Estimates from a network trained on simulations for possibly hypothetical materials (not first-principles results):

## tetragonal FrMg₄Sb₃ in #123
ML-r2SCAN+rVV10 results
shear modulus of elasticity: 16 GPa

## P6/mmm SrPd5(11-21) on I4/mcm W5Si3(100)
ML-r2SCAN+rVV10 results
remark: this method failed a lab check
work of interfacial separation: 3.7 J/m²